Rough figures, taken from calculations and perturbed at random

## wurtzite GaN, La on interstitial sites with charge +3
approximate HSE06 results
remark: In r2SCAN a form with the displaced host atom further from the guest, or the host further rearranged, lies up to 0.8 eV below the lowest compact form
migration barrier (within the (0 0 1) plane): 0.95 eV

## β-Ga2O3, Sn_Ga with a neighbouring V_Ga carrying total charge -2
approximate r2SCAN results
remark: r2SCAN's barrier changed by -0.33 eV from the smaller supercell to the larger, so it may not be converged in the cell's size
migration enthalpy (along [0 1 0]): 2.78 eV

## monoclinic HfO2, nearest-neighbour configuration of Sc substituting for Hf and Nb occupying one Hf site
approximate HSE06 results
association energy for Nb_Hf(0) + Sc_Hf(-1) → Nb_Hf–Sc_Hf(-1): 0.03 eV

## wurtzite AlN [P63mc], Ca on Al's site next to Zn on Al's site
approximate HSE06 results
fixed-charge binding energy (q = +1): 0.01 eV